Calculated results with some random noise added

Q: What does approximate hybrid DFT (HSE06) give for C on As's site next to Si on In's site in CuAu-I ordered InGaAs2 (space group P-4m2) (an ordered alloy) (remark: C_As–Si_In(0) can rearrange into a lower defect)?
A: The complex binding energy (C(As) (q = -1) + Si(In) (q = +1) -> (C(As)–Si(In)) (q = 0), energy cost of separating the pair) is 0.01 eV.

Task: estimate the approximate hybrid DFT (HSE06) result for the Hf(Ga)–C(O) center in beta-gallium oxide (space group C2/m, no. 12).
Answer: complex binding energy (neutral defects, energy cost of separating the pair) 0.42 eV

Task: estimate the approximate DFT (r2SCAN) result for migration of the H interstitial in yttrium fluoride (YF₃) (space group Pnma, no. 62) (orthorhombic, singly positive).
Answer: migration barrier in the (0 1 0) plane 0.06 eV

Task: estimate the approximate hybrid DFT (HSE06) result for the Vac(B)–C(N) center in c-boron nitride (remark: C_N–v_B can rearrange into a lower defect).
Answer: complex binding energy (C(N) (q = 0) + Vac(B) (q = 0) -> (C(N)–Vac(B)) (q = 0), energy cost of separating the pair) 1.48 eV

Task: estimate the approximate hybrid DFT (HSE06) result for a defect pair of substitutional vanadium on the Si site and substitutional P on the C site in 4H-silicon carbide (space group P6₃mc, no. 186) (remark: at or just beyond a band edge in HSE06).
Answer: (0/-1) thermodynamic transition level above the valence band edge 3.24 eV

Q: What does approximate hybrid DFT (HSE06) give for the Vac(Sb)–Be(Ga) center in gallium antimonide (GaSb) (remark: v_Sb can rearrange into a lower defect)?
A: The complex binding energy (Fermi level at the valence band maximum, energy cost of separating the pair) is 0.69 eV.

Task: estimate the approximate hybrid DFT (HSE06) result for the Vac(Ge)–Sb(Ge) center in rutile germanium dioxide (space group P4₂/mnm, no. 136) (remark: the host may rearrange around Sb_Ge–v_Ge(+1); v_Ge(0) can rearrange into a lower defect; the host may rearrange around v_Ge(0); v_Ge can rearrange into a lower defect).
Answer: complex binding energy (Sb(Ge) (q = +1) + Vac(Ge) (q = 0) -> (Sb(Ge)–Vac(Ge)) (q = +1), energy cost of separating the pair) 0.74 eV

Task: estimate the approximate hybrid DFT (HSE06) result for Cl on O's site next to Sr on Zr's site in monoclinic ZrO2 (space group P21/c) (remark: Cl_O–Sr_Zr(+1) has rearranged away from the named sites; the host may rearrange around Cl_O–Sr_Zr(+1); the host may rearrange around Sr_Zr(0)).
Answer: complex binding energy (Cl(O) (q = +1) + Sr(Zr) (q = 0) -> (Cl(O)–Sr(Zr)) (q = +1), energy cost of separating the pair) 0.53 eV

Task: estimate the approximate hybrid DFT (HSE06) result for the Vac(O)–Vac(O) center in HZO (HfZrO₄) (space group Pc, no. 7) (ordered alloy).
Answer: (0/-2) thermodynamic transition level below the conduction band edge 0.76 eV

Q: What does approximate hybrid DFT (HSE06) give for Si on Al's site next to Zr on Al's site in wurtzite AlN (space group P63mc) (remark: the host may rearrange around Si_Al–Zr_Al(-2))?
A: The complex binding energy (Fermi level at the conduction band minimum, energy cost of separating the pair) is 1.4 eV.

Task: estimate the approximate DFT (r2SCAN) result for migration of the Ta interstitial in lanthanum oxide (La₂O₃) (space group P3̄m1, no. 164) (hexagonal, net charge +5).
Answer: migration barrier in the (0 0 1) plane 1.46 eV

Q: What does approximate hybrid DFT (HSE06) give for migration of the P interstitial in magnesium oxide (MgO) (singly negative)?
A: The 3D migration barrier is 0.97 eV.

Q: What does approximate hybrid DFT (HSE06) give for the Naᵢ–Ga(Si) center in α-quartz silica (space group P3₂21, no. 154)?
A: The complex binding energy (Fermi level at the valence band maximum, energy cost of separating the pair) is 0.41 eV.

Task: estimate the approximate hybrid DFT (HSE06) result for the Y(Hf)–Sn(Hf) center in monoclinic hafnium oxide.
Answer: complex binding energy (Sn(Hf) (q = 0) + Y(Hf) (q = -1) -> (Sn(Hf)–Y(Hf)) (q = -1), energy cost of separating the pair) -0.3 eV

Q: What does approximate hybrid DFT (HSE06) give for the Hᵢ–Hᵢ center in sinoite (disilicon dinitride oxide)?
A: The complex binding energy (Hᵢ (q = +1) + Hᵢ (q = +1) -> (Hᵢ–Hᵢ) (q = +2), energy cost of separating the pair) is -0.46 eV.

Task: estimate the approximate hybrid DFT (HSE06) result for the Vac(B)–Si(As) center in c-boron arsenide.
Answer: complex binding energy (Si(As) (q = -1) + Vac(B) (q = -1) -> (Si(As)–Vac(B)) (q = -2), energy cost of separating the pair) -0.03 eV